# Properties predicted by machine learning for known or invented materials (not first-principles results)

1. amorphous Zr31La28Mg23Hf18 oxide: ML-r2SCAN+rVV10 (remark: a learned potential made the glass) formation energy relative to the pure elements -3.58 eV per atom
2. amorphous Mg65La29Sr6 oxynitride with 8% N: an ML model of a learned potential density 4.28 g/cm3